{"compound": "monolayer SnSe2 on NbN(100)", "method": "ML-r2SCAN+rVV10 with HSE06 band edges", "remark": "this method failed a lab check", "electron Schottky barrier [eV]": 0.0}
{"compound": "Pt (111)/1L ZrNCl contact", "method": "ML-r2SCAN+rVV10 with HSE06 band edges", "remark": "this method failed a lab check", "electron Schottky barrier [eV]": 0.6}
{"compound": "monolayer SnS on Pd(110)", "method": "ML-r2SCAN+rVV10 with HSE06 band edges", "remark": "this method failed a lab check", "electron Schottky barrier [eV]": 0.9}
{"compound": "ZrN (100)/1L SnSe₂ contact", "method": "ML-r2SCAN+rVV10 with HSE06 band edges", "remark": "this method failed a lab check", "electron Schottky barrier [eV]": 0.0}
{"compound": "Co (10-10)/1L Bi₂Se₃ contact", "method": "ML-r2SCAN+rVV10 with HSE06 band edges", "remark": "this method failed a lab check", "electron Schottky barrier [eV]": -0.6}
{"compound": "Bi (0001)/1L arsenene contact", "method": "ML-r2SCAN+rVV10 with HSE06 band edges", "remark": "this method failed a lab check", "electron Schottky barrier [eV]": 0.5}
{"compound": "monolayer HfSe2 on Tl(0001)", "method": "ML-r2SCAN+rVV10 with HSE06 band edges", "remark": "this method failed a lab check", "electron Schottky barrier [eV]": 0.2}
{"compound": "IrO₂ (110)/1L PtTe₂ contact", "method": "ML-r2SCAN+rVV10 with HSE06 band edges", "remark": "this method failed a lab check", "electron Schottky barrier [eV]": 0.8}
{"compound": "monolayer BiOI on AuAl2(111)", "method": "ML-r2SCAN+rVV10 with HSE06 band edges", "remark": "this method failed a lab check", "electron Schottky barrier [eV]": -0.6}
{"compound": "monolayer WSSe (Se side down) on HfTe2", "method": "ML-r2SCAN+rVV10 with HSE06 band edges", "remark": "this method failed a lab check", "electron Schottky barrier [eV]": 1.5}
{"compound": "Au (110)/1L ZrSe₂ contact", "method": "ML-r2SCAN+rVV10 with HSE06 band edges", "remark": "this method failed a lab check", "electron Schottky barrier [eV]": 0.3}
{"compound": "Ga (010)/1L ZrS₂ contact", "method": "ML-r2SCAN+rVV10 with HSE06 band edges", "remark": "this method failed a lab check", "electron Schottky barrier [eV]": 0.4}
{"compound": "NbSe₂/1L phosphorene contact", "method": "ML-r2SCAN+rVV10 with HSE06 band edges", "remark": "this method failed a lab check", "electron Schottky barrier [eV]": 1.3}
{"compound": "Ag (100)/1L Sb₂Te₃ contact", "method": "ML-r2SCAN+rVV10 with HSE06 band edges", "remark": "this method failed a lab check", "electron Schottky barrier [eV]": -0.3}
{"compound": "monolayer BiOI on 1T-TaS2", "method": "ML-r2SCAN+rVV10 with HSE06 band edges", "remark": "this method failed a lab check", "electron Schottky barrier [eV]": 0.4}
{"compound": "MoSi₂ (110)/1L GaS contact", "method": "ML-r2SCAN+rVV10 with HSE06 band edges", "remark": "this method failed a lab check", "electron Schottky barrier [eV]": 0.5}
{"compound": "Al (100)/1L SnS₂ contact", "method": "ML-r2SCAN+rVV10 with HSE06 band edges", "remark": "this method failed a lab check", "electron Schottky barrier [eV]": 0.7}
{"compound": "monolayer GaSe on As(0001)", "method": "ML-r2SCAN+rVV10 with HSE06 band edges", "remark": "this method failed a lab check", "electron Schottky barrier [eV]": 1.0}
{"compound": "NiTe₂/1L PbI₂ contact", "method": "ML-r2SCAN+rVV10 with HSE06 band edges", "remark": "this method failed a lab check", "electron Schottky barrier [eV]": 0.4}
{"compound": "Td-MoTe₂/1L WSe₂ contact", "method": "ML-r2SCAN+rVV10 with HSE06 band edges", "remark": "this method failed a lab check", "electron Schottky barrier [eV]": 1.2}
{"compound": "PtTe₂/1L PdS₂ contact", "method": "ML-r2SCAN+rVV10 with HSE06 band edges", "remark": "this method failed a lab check", "electron Schottky barrier [eV]": 0.5}
{"compound": "AuIn₂ (111)/1L PtTe₂ contact", "method": "ML-r2SCAN+rVV10 with HSE06 band edges", "remark": "this method failed a lab check", "electron Schottky barrier [eV]": 0.7}
{"compound": "Cu₃Au (111)/1L BiOI contact", "method": "ML-r2SCAN+rVV10 with HSE06 band edges", "remark": "this method failed a lab check", "electron Schottky barrier [eV]": -0.5}
{"compound": "VTe₂/1L BiOI contact", "method": "ML-r2SCAN+rVV10 with HSE06 band edges", "remark": "this method failed a lab check", "electron Schottky barrier [eV]": 0.0}
{"compound": "Ru (0001)/1L α-In₂Se₃ (tetrahedral In down) contact", "method": "ML-r2SCAN+rVV10 with HSE06 band edges", "remark": "this method failed a lab check", "electron Schottky barrier [eV]": 0.1}
{"compound": "monolayer BiOBr on Rh(110)", "method": "ML-r2SCAN+rVV10 with HSE06 band edges", "remark": "this method failed a lab check", "electron Schottky barrier [eV]": -0.4}
{"compound": "Ag (110)/1L MoSe₂ contact", "method": "ML-r2SCAN+rVV10 with HSE06 band edges", "remark": "this method failed a lab check", "electron Schottky barrier [eV]": 0.4}
{"compound": "monolayer α-In2Se3 (tetrahedral In down) on Nb(100)", "method": "ML-r2SCAN+rVV10 with HSE06 band edges", "remark": "this method failed a lab check", "electron Schottky barrier [eV]": 0.4}
{"compound": "RuAl (110)/1L MoSSe (Se side down) contact", "method": "ML-r2SCAN+rVV10 with HSE06 band edges", "remark": "this method failed a lab check", "electron Schottky barrier [eV]": 0.9}
{"compound": "Ti₃C₂Cl₂/1L GaSe contact", "method": "ML-r2SCAN+rVV10 with HSE06 band edges", "remark": "this method failed a lab check", "electron Schottky barrier [eV]": 1.2}
{"compound": "Al (110)/1L SnSe₂ contact", "method": "ML-r2SCAN+rVV10 with HSE06 band edges", "remark": "this method failed a lab check", "electron Schottky barrier [eV]": 0.4}
{"compound": "Co (10-10)/1L SnS₂ contact", "method": "ML-r2SCAN+rVV10 with HSE06 band edges", "remark": "this method failed a lab check", "electron Schottky barrier [eV]": 0.7}